Calculated results with some random noise added

approximate HSE06 gives a complex of a N monovacancy and Ge on the Al site in aluminum nitride (AlN) a charge-state transition level (1+/2+) referenced to the VBM of 3.17 eV.

approximate HSE06 gives a complex of a native Ga interstitial and Mn on the Ga site in gallium nitride (GaN) (remark: Mn_Ga–Ga_i(+2) has rearranged away from the named sites; Mn_Ga–Ga_i(+1) has rearranged away from the named sites) a charge-state transition level (1+/2+) referenced to the VBM of 2.74 eV.

approximate HSE06 predicts that interstitial Cu in monoclinic HfO2 (P21/c) has a charge-state transition level (2+/3+) referenced to the VBM of 0.75 eV.

approximate HSE06 gives a complex of Zn on the Ga site and Be on the Ga site in β-gallium oxide (#12) a charge-state transition level (1-/0) referenced to the VBM of 1.17 eV.

approximate HSE06 gives a complex of a H interstitial and a N monovacancy in beta-silicon nitride (remark: the host may rearrange around v_N–H_i(0)) a charge-state transition level (0/2+) referenced to the VBM of 1.96 eV.

approximate HSE06 gives Ge on the Si site in α-quartz silica (#154) a charge-state transition level (1-/0) referenced to the VBM of 6.81 eV.

approximate HSE06 predicts that the In–vacancy pair in silicon (Si) has a charge-state transition level (0/1+) referenced to the VBM of 0.11 eV.

approximate HSE06 predicts that Cl on O's site next to La on Al's site in α-Al2O3 (R-3c) (remark: Cl_O–La_Al(-1) has rearranged away from the named sites; the host may rearrange around Cl_O–La_Al(-1)) has a charge-state transition level (1-/1+) referenced to the VBM of 7.63 eV.